Estimated by a model fitted to DFT

C2/m niobium diarsenide (201̄) deposited on P4/nmm HfSiS(001) by ML-estimated r2SCAN+rVV10 => ideal work of separation (W_sep) 0.87 J/m^2
C2/c Cu₆Sn₅(100) deposited on C2/m cobalt monogermanide (100) by ML-estimated r2SCAN+rVV10 => ideal work of separation (W_sep) 2.22 J/m^2
Pm3̄m MgPd(111) deposited on Pnma dicobalt silicide (100) by ML-estimated r2SCAN+rVV10 => ideal work of separation (W_sep) 3.52 J/m^2
Pm3̄m ruthenium aluminide (100) deposited on I4/mmm zirconium dihydride (101) by ML-estimated r2SCAN+rVV10 => ideal work of separation (W_sep) 4.57 J/m^2
potassium(110)/tetragonal zirconia-type hafnium oxide (001) by ML-estimated r2SCAN+rVV10 (remark: this method failed a lab check: a work of adhesion's change between two substrates) => separation work 0.76 J/m^2
Pnma iron carbide (010) deposited on P6₃/mmc Ta₂AlC(0001) by ML-estimated r2SCAN+rVV10 => ideal work of separation (W_sep) 5.1 J/m^2
Ta(110) on MoN(10−11) (δ-MoN structure) by ML-estimated r2SCAN+rVV10 (remark: this method has passed no lab check, and failed one on pairs that react) => separation work 4.62 J/m^2
Pm3̄m yttrium hexaboride (111) deposited on Fddd silver selenate (001) by ML-estimated r2SCAN+rVV10 (remark: this method failed a lab check: work of separation) => ideal work of separation (W_sep) 1.68 J/m^2
Pm3̄m MgAu(110) deposited on P4/mmm platinum manganese (101) by ML-estimated r2SCAN+rVV10 => ideal work of separation (W_sep) 2.5 J/m^2
tantalum(110)/ditantalum boride (101) by ML-estimated r2SCAN+rVV10 (remark: this method has passed no lab check, and failed one on pairs that react) => separation work 4.79 J/m^2
Pm3̄m YMg(100) deposited on Pnma SRO(010) by ML-estimated r2SCAN+rVV10 => ideal work of separation (W_sep) 5.99 J/m^2
P4/mmm TaRu(110) deposited on I4₁/a SrZnF₄(101) by ML-estimated r2SCAN+rVV10 (remark: this method failed a lab check: work of separation) => ideal work of separation (W_sep) 2.18 J/m^2